Estimates for ideal, clean interfaces

ML-estimated r2SCAN+rVV10 run on Cu(001) on Ti-ended Ti3SiC2(0001) (312 MAX structure) (remark: this method has passed no lab check, and failed one on pairs that react) finished: work of separation = 4.29 J/m²
ML-estimated r2SCAN+rVV10 run on film of orthorhombic Sb2Se3(100) on cubic LiBr(100) finished: work of separation = 0.23 J/m²
ML-estimated r2SCAN+rVV10 run on film of Zr(0001) on BaO(110) (remark: this method failed a lab check: a work of adhesion's change between two substrates) finished: work of separation = 2.18 J/m²
ML-estimated r2SCAN+rVV10 run on film of hexagonal CaTa4O11(10-12) on wurtz-kesterite Ag2ZnSiS4(010) finished: work of separation = 0.89 J/m²
ML-estimated r2SCAN+rVV10 run on film of tetragonal Sn(110) on hexagonal Ti2InN(0001) finished: work of separation = 3.24 J/m²
ML-estimated r2SCAN+rVV10 run on film of rhombohedral LaCuO3(01-12) on hexagonal Pd2Ge(10-10) finished: work of separation = 2.67 J/m²
ML-estimated r2SCAN+rVV10 run on film of rhombohedral Ni3S2(21-31) on monoclinic Hf2Te(001) finished: work of separation = 1.22 J/m²
ML-estimated r2SCAN+rVV10 run on film of cubic ZrB12(100) on cubic HfC(100) finished: work of separation = 3.25 J/m²
ML-estimated r2SCAN+rVV10 run on film of cubic Ir(100) on cubic Nb3Ge(100) finished: work of separation = 5.25 J/m²
ML-estimated r2SCAN+rVV10 run on film of rhombohedral GeSb2Te4(0001) on rhombohedral KBrO3(11-20) finished: work of separation = 0.23 J/m²
ML-estimated r2SCAN+rVV10 run on film of cubic YB6(110) on hexagonal Nb3Se4(10-10) finished: work of separation = 1.86 J/m²
ML-estimated r2SCAN+rVV10 run on film of B20 PdGa(100) on tetragonal MoO2(001) finished: work of separation = 1.74 J/m²